formula  method  remark  E_form [eV/atom]
a-Ni-Ta-H (19 at.% Ta and 10 at.% H, balance Ni, ρ = 1.971 g/cm³)  ML-r2SCAN+rVV10  a learned potential made the glass  -0.05